Surrogate-model predictions

ML-estimated r²SCAN+rVV10 gives NbB₂(0001)/cubic TaN(100) a work of separation W_sep of 3.64 J m⁻².
ML-estimated r²SCAN+rVV10 predicts that TiO₂(100) [P4₂/mnm]/BaBiO₃(111) has a work of separation W_sep of 1.45 J m⁻².
ML-estimated r²SCAN+rVV10 gives I4/mcm Zr2Ni(101) on R-3m KLaTe2(0001) (remark: this method failed a lab check: work of separation) a work of separation W_sep of 0.45 J m⁻².
ML-estimated r²SCAN+rVV10 predicts that CuGaS₂(103)/FeAs₂(010) has a work of separation W_sep of 1.02 J m⁻².